Calculated results with some random noise added

Calculations on Ca_La-Sr_La in rhombohedral LaAlO₃ in R3̄c, no. 167 with approximate HSE06 yield a binding energy (Fermi level at the valence band maximum, energy cost of separating the pair) of -0.28 eV.
With approximate r²SCAN, we obtain for diffusion of Ti-site Al via Ti vacancies in TiO₂ in I4₁/amd, no. 141 (anatase, -5 charge state) (remark: The guest and the vacancy have formal charges of one sign, so they may repel, and be kept together only by the definition) a migration barrier in the (1 0 1̄) plane of 1.95 eV.
With approximate HSE06, we obtain for Au_Si-C_Si in Si (remark: at or just beyond a band edge in HSE06) a charge-state transition level (−1/−2) referenced to the VBM of 1.56 eV.
Calculations on v_O-v_O in quartz (SiO₂) in P3₂21, no. 154 with approximate HSE06 yield a binding energy (v_O⁻¹ + v_O⁰ ⇌ (v_O–v_O)⁻¹, energy cost of separating the pair) of 0.79 eV.
Calculations on Ga_Zn-v_O in ZnO with approximate HSE06 yield a binding energy (Fermi level in the middle of the gap, energy cost of separating the pair) of -1.2 eV.
Calculations on Y migration by the vacancy mechanism in GaAs in F-43m (zinc-blende, on Ga's site, paired with a vacancy of Ga, charge -3) with approximate r²SCAN yield an E_mig for 3D diffusion of 2.92 eV.
Calculations on diffusion of Al-site La via Al vacancies in Al₂O₃ in C2/m, no. 12 (θ-phase, -3 charge state) with approximate r²SCAN (remark: The r2SCAN search in the smaller supercell gave a path whose top lies 0.3 eV above this path's highest saddle in that same cell) yield a migration energy along [0 1 0] of 3.38 eV.
Calculations on Si_Hf-Si_Hf in hafnon (HfSiO₄) with approximate HSE06 yield a charge-state transition level (0/−2) referenced to the VBM of 3.94 eV.
Calculations on Al_Si-B_Si in Si₂N₂O in Cmc2₁, no. 36 with approximate HSE06 yield a binding energy (neutral pair from neutral constituents, energy cost of separating the pair) of 0.68 eV.
Calculations on Zn on Cu's site next to Zn on Cu's site in Cu2O in Pn-3m with approximate HSE06 yield a binding energy (Fermi level in the middle of the gap, energy cost of separating the pair) of -0.15 eV.
Calculations on As_N-Sc_Ga in GaN with approximate HSE06 yield a binding energy (neutral pair from neutral constituents, energy cost of separating the pair) of 0.11 eV.
Calculations on S_N-S_N in cubic BN with approximate HSE06 yield a binding energy (S_N⁺¹ + S_N⁺¹ ⇌ (S_N–S_N)⁺², energy cost of separating the pair) of -0.66 eV.